ML estimates for materials that may not exist (not calculations).

| Crystal | Theory | Remark | Formation energy [eV/atom] |
|---|---|---|---|
| melt-quenched amorphous Ge14Si5S81 (at.%) | ML-r2SCAN+rVV10 | a learned potential made the glass | -0.17 |
| amorphous Si68Ti16Al8B8 oxide | ML-r2SCAN+rVV10 | a learned potential made the glass | -2.99 |
| amorphous Ge21As12Te61S6 | ML-r2SCAN+rVV10 | a learned potential made the glass | 0.05 |
| melt-quenched amorphous (ZnO)0.693(Al2O3)0.209(In2O3)0.098 | ML-r2SCAN+rVV10 | a learned potential made the glass | -2.17 |